Estimated by a model fitted to DFT

{"formula": "α-Al2O3", "sg": "R-3c", "case": "Ag on Al's site next to Ca on Al's site", "xc": "surrogate HSE06", "binding energy (positive if they attract) (Ag_Al(+1) + Ca_Al(+1) → Ag_Al–Ca_Al(+2)) [eV]": 0.56}
{"formula": "GaN (gallium nitride)", "case": "W-Na pair (W_Ga–Na_i)", "xc": "ML-predicted HSE06", "binding energy (positive if they attract) (W_Ga(+2) + Na_i(+1) → W_Ga–Na_i(+3)) [eV]": -0.83}
{"formula": "monoclinic ZrO2", "sg": "P21/c", "case": "B on Zr's site next to Sb on Zr's site", "xc": "ML-estimated HSE06", "binding energy (positive if they attract) (between neutral defects) [eV]": 3.37}
{"formula": "InGaZnO4 (IGZO)", "sg": "P2/m", "case": "Ga-Mg pair (GaZn–MgGa), alloy with ordered site occupancy", "xc": "ML-estimated HSE06", "remark": "shallow levels aren't counted", "transition level above valence band (+1/0) [eV]": 0.05}
{"formula": "AlN (aluminum nitride)", "case": "migration of the S_N–V_N pair, neutral charge state", "xc": "ML-predicted HSE06", "migration barrier [eV]": 5.23}
{"formula": "diamond cubic Si", "sg": "Fd-3m", "case": "interstitial Co next to interstitial N", "xc": "estimated HSE06", "binding energy (positive if they attract) (Co_i(+1) + N_i(0) → Co_i–N_i(+1)) [eV]": 0.89}
{"formula": "4H-silicon carbide", "case": "In-Zn pair (InC–ZnSi)", "xc": "ML-estimated HSE06", "remark": "shallow levels aren't counted", "transition level above valence band (+2/+1) [eV]": 0.13}
{"formula": "InP (indium phosphide)", "case": "Mg-P pair (Mg_In–P_i)", "xc": "ML-predicted HSE06", "remark": "shallow levels aren't counted", "transition level above valence band (+2/0) [eV]": 0.61}